Values estimated by a neural network for materials that may not exist (not simulated directly).

With ML-r²SCAN, we obtain for the (100) surface of Sc2Au2Sn (P4/mbm) an electron work function of 4.31 eV. With ML-r²SCAN, we obtain for the (103) facet of TiCo<sub>2</sub>Si<sub>2</sub> (I4/mmm, No. 139) an electron work function of 4.63 eV. With ML-r²SCAN+rVV10, we obtain for the (010) facet of MoFeIrPt (Pmma, No. 51) an electron work function of 4.88 eV. With ML-r²SCAN, we obtain for the (010) facet of V<sub>2</sub>NiPt<sub>3</sub> (Cmmm, No. 65) an electron work function of 4.79 eV. With ML-r²SCAN, we obtain for the (10-13) facet of Ti<sub>3</sub>In (P6<sub>3</sub>/mmc, No. 194) an electron work function of 4.10 eV. With ML-r²SCAN, we obtain for the (01-12) facet of Ge<sub>3</sub>Se<sub>4</sub> (P-3m1, No. 164) an electron work function of 4.94 eV. With ML-r²SCAN, we obtain for the (110) facet of Mn<sub>2</sub>CoSi (F-43m, No. 216) an electron work function of 4.57 eV. With ML-PBEsol, we obtain for the (110) facet of LiNiAl<sub>2</sub> (Fm-3m, No. 225) an electron work function of 3.94 eV. With ML-r²SCAN, we obtain for the (110) surface of ZrCo5P2 (Immm) an electron work function of 4.09 eV. With ML-PBEsol, we obtain for the (001) facet of Y<sub>12</sub>Zr<sub>4</sub>Ag<sub>7</sub>Au (P2, No. 3) an electron work function of 3.17 eV. With ML-r²SCAN+rVV10, we obtain for the (130) facet of Ni<sub>4</sub>In (I4/m, No. 87) an electron work function of 4.51 eV. Calculations on the (311) surface of Th3Te4 (Cmmm) with ML-r²SCAN yield an electron work function of 3.29 eV. With ML-r²SCAN, we obtain for the (041) surface of La5AgTl2 (Pbam) an electron work function of 3.12 eV. With ML-r²SCAN, we obtain for the (110) facet of HoMn<sub>4</sub>Al<sub>8</sub> (I4/mmm, No. 139) an electron work function of 4.23 eV. With ML-r²SCAN, we obtain for the (211) facet of BeSiB<sub>2</sub> (P4<sub>2</sub>/mmc, No. 131) an electron work function of 4.42 eV. With ML-r²SCAN, we obtain for the (120) facet of Zr<sub>5</sub>Ti<sub>5</sub>Pd<sub>3</sub>Rh<sub>3</sub> (Pmmm, No. 47) an electron work function of 3.82 eV.